Rough figures, taken from calculations and perturbed at random

compound; space group; system; method; remark; result
m-HfO2; -; Si substituting for Hf next to interstitial N; approximate HSE06; N_i can rearrange into a lower defect; binding energy evaluated at the host's own trapped hole's level 2.76 eV
α-Al2O3; R-3c; C on Al's site next to C on Al's site; approximate HSE06; "the host may rearrange around C_Al–C_Al(0); C_Al–C_Al(0) may not be converged"; reaction energy gain for C_Al(0) + C_Al(0) → C_Al–C_Al(0) 4.91 eV
4H-SiC; -; extra, interstitial F atom beside Ge at a Si site; approximate HSE06; -; binding energy for Ge_Si(0) + F_i(-1) → Ge_Si–F_i(-1) 0.18 eV
wurtzite GaN; -; aluminum in place of one gallium atom next to an aluminum atom occupying a gallium site; approximate HSE06; -; charge-conserving binding energy for Al_Ga(0) + Al_Ga(0) → Al_Ga–Al_Ga(0) -0.43 eV